Surrogate-model predictions

Compound & Symmetry & Case & Method & Remark & Result \\
\hline
gallium(III) nitride (GaN) & - & tin-titanium pair (SnGa–TiGa) & ML-predicted HSE06 hybrid DFT & shallow levels aren't counted & double donor level (2+/1+) above E$_v$ 2.39 eV \\
rutile titania & - & $\mathrm{H_{i}}$ migration, singly negative & surrogate HSE06 hybrid DFT & - & migration barrier 0.7 eV \\
gallium(III) arsenide (GaAs) & - & gallium-sodium pair (GaAs–NaGa) & ML-HSE06 hybrid DFT & shallow levels aren't counted & acceptor level (0/1-) above E$_v$ 0.48 eV \\
zircon (ZrSiO$_4$) & - & beryllium-fluorine pair (BeZr–FO) & surrogate HSE06 hybrid DFT & - & complex binding energy for neutral defects (energy released on pairing) 5.77 eV \\
HfO2 & Pca21 & La on Hf's site next to interstitial F & ML-estimated HSE06 hybrid DFT & - & complex binding energy for Fermi level at the host's own trapped hole's level (energy released on pairing) 1.05 eV \\
aluminum nitride (AlN) & - & zinc-zinc pair (ZnAl–ZnAl) & ML-HSE06 hybrid DFT & shallow levels aren't counted & double acceptor level (1-/2-) above E$_v$ 1.76 eV \\
beta-gallium(III) oxide & C2/m, no. 12 & calcium-copper pair (CaGa–CuGa) & ML-HSE06 hybrid DFT & shallow levels aren't counted & acceptor level (0/1-) below E$_c$ 3.05 eV \\
GeO2 & P42/mnm & As migration by the interstitial mechanism, rutile, charge +1 & ML-predicted r2SCAN meta-GGA & - & migration barrier 0.99 eV \\